These calculated values have been blurred a little, so none is exact

[approximate HSE06] ferroelectric orthorhombic HfO2, complex of the Ti_Hf substitutional defect and the O monovacancy at nearest-neighbour separation (remark: the host may rearrange around Ti_Hf(+2)): binding energy at E_F = the host's own trapped hole's level = 0.32 eV
[approximate HSE06] diamond cubic Si in Fd-3m, nearest-neighbor pair of substitutional Se on the Si sublattice and N at a Si site: charge-neutral pair binding energy = 2.48 eV
[approximate HSE06] m-ZrO2, substitutional Hf on the Zr site directly beside a single O vacancy: +1/0 transition level relative to the CBM (downward) = 0.92 eV
[approximate HSE06] hexagonal La2O3 in P-3m1, H_i interstitial beside a Zr atom occupying a La site: energy of the 0/-2 transition above the valence band top = 4.93 eV
[approximate HSE06] β-Ga2O3, beryllium substituting for gallium paired with hafnium substituting for gallium: neutral-state association energy = 3.54 eV
[approximate HSE06] α-quartz SiO2 in P3221, C substituting for O as a nearest neighbour of one F atom in place of a host O atom (remark: the host may rearrange around C_O–F_O(+3); C_O–F_O(+3) may not be converged): association energy for C_O(+2) + F_O(+1) → C_O–F_O(+3) = -1.11 eV
[approximate HSE06] θ-Al2O3, Y_Al–V_Al complex in charge state -3: hopping barrier for long-range diffusion (along [0 1 0]) = 3.1 eV
[approximate r2SCAN meta-GGA] zinc-blende CdTe, interstitial vanadium diffusion, +2 charge state, unpaired electrons: 3 (remark: The search reached its limit of time before it had tried every likely hop, so a lower path is likelier than usual; By the program's test, r2SCAN's top is a crossing of two electronic states, and not a smooth saddle): migration barrier (in all three dimensions) = 0.7 eV
[approximate HSE06] wurtzite GaN, Fe_Ga-Be_i pair: fixed-charge binding energy (q = 0) = 1.7 eV
[approximate DFT (r2SCAN)] 4H-SiC, interstitial vanadium diffusion, net charge 0, unpaired electrons: 1 (remark: The lowest form's or the saddle's largest moves, in the smaller cell and then in HSE06, add up to over 0.8 Å, so HSE06's value is less sure): barrier to migration along the (0 0 1) plane = 3.24 eV
[approximate HSE06] wurtzite AlN, C occupying one N site paired with Zr on the Al sublattice at nearest-neighbour distance (remark: C_N–Zr_Al(+4) may not be converged): E(+4/+3) − E_VBM = 0.2 eV
[approximate HSE06] hafnon, HfSiO4, Al on Si's site next to P on Si's site: transition level for +1/0 relative to the VBM = 0.39 eV
[approximate HSE06] HfZrO4 in Pc, La on the Hf site next to Mg at a Hf site, an ordered alloy: transition level above valence band (0/-1) = 1.62 eV